Surrogate-model predictions

Within ML-r2SCAN+rVV10, orthorhombic IrSi(010)/hexagonal TaB2(0001) is found to have a W_sep of 4.94 J m-2. Within ML-r2SCAN+rVV10, tetragonal BaO2(001)/tetragonal CaO2(001) is found to have a W_sep of 0.43 J m-2. tetragonal SrTiN2(001)/hexagonal WS2(0001) was studied in ML-r2SCAN+rVV10, where its W_sep equals 0.7 J m-2. Within ML-r2SCAN+rVV10, rhombohedral Sb(0001)/rhombohedral BaSnF6(11-20) (remark: this method failed a lab check: work of separation) is found to have a W_sep of 0.27 J m-2. C15 MgCu2(110)/orthorhombic Si2CN4(100) was studied in ML-r2SCAN+rVV10 (remark: this method failed a lab check: work of separation), where its W_sep equals 1.56 J m-2. Within ML-r2SCAN+rVV10, cubic ScF3(110)/monoclinic Bi2In4S9(001) is found to have a W_sep of 0.9 J m-2. monoclinic LaNbO4(110)/tetragonal AgYTe2(001) was studied in ML-r2SCAN+rVV10, where its W_sep equals 0.57 J m-2. tetragonal AcOBr(001)/orthorhombic Ca2Sn(100) was studied in ML-r2SCAN+rVV10, where its W_sep equals 0.22 J m-2. Within ML-r2SCAN+rVV10, orthorhombic SrNbO3(010)/Ruddlesden-Popper Ca3Ti2O7(100) (remark: this method failed a lab check: work of separation) is found to have a W_sep of 3.08 J m-2. P4/mbm Mo3B2(100) on Pm-3m Sc3InN(110) was studied in ML-r2SCAN+rVV10, where its W_sep equals 3.02 J m-2. Within ML-r2SCAN+rVV10, tetragonal InGaAs2(100) [zincblende (110)]/orthorhombic BaMgF4(010) is found to have a W_sep of 0.61 J m-2. Within ML-r2SCAN+rVV10, trigonal Ti3O(0001)/fcc Pb(100) is found to have a W_sep of 2.3 J m-2.